crystal, space group, functional, maximum effective transverse piezoelectric stress constant of a clamped thin film [C m⁻²]
Cu8Fe2O5(VO4)4, P2_1, ML-r²SCAN+U and HSE06, 0.19
Ge3O2S, P3m1, ML-r²SCAN+rVV10 and r²SCAN, 0.5
PtSi3P4, I-42m, ML-r2SCAN, 0.7
Sr7CaTa32O88, P312, ML-r2SCAN, 0.22
Ti3Ni4Bi4, I-42m, ML-r2SCAN, 0.6
ZnInGaSe2S2, C2, ML-r2SCAN, 0.22
Ba4Bi6O19, I23, ML-r2SCAN, 0.5
Li4TiTe4, I-42m, ML-r²SCAN+rVV10 and r²SCAN, 0.16
LaSiSbO6, P312, ML-r2SCAN, 0.6
LaYLu2O6, Imm2, ML-r2SCAN, 0.20
FeTiNbO6, P4_2nm, ML-r²SCAN+U and HSE06, 0.7
MgMnO(AsO4), Cc, ML-r²SCAN+U and HSE06, 0.6
NiMnP2Se7, C2, ML-r²SCAN+U and HSE06, 0.24
Mg16MnSn15O48, R3, ML-r2SCAN, 0.22
RaY6Si3B6O24F2, P3m1, ML-r2SCAN, 0.5
NaHg2O2Cl, P6_222, ML-r2SCAN, 0.04
MgAu2GeS4, I222, ML-r²SCAN+rVV10 and r²SCAN, 0.28
BeCdSi2P4, I-4, ML-r2SCAN, 0.09
ordered CdSiAs0.5P1.5, C2, ML-r²SCAN+rVV10 and r²SCAN, 0.19
MnOCl2, C2, ML-r²SCAN+rVV10 and r²SCAN, 0.21
LuAlTeS6, P4_2nm, ML-r2SCAN, 0.21
RbGeON, Pca2_1, ML-r2SCAN, 0.10
Bi2TeSeS, R3m, ML-r²SCAN+rVV10 and r²SCAN, 0.5
NdPdSb, F-43m, ML-r2SCAN, 0.4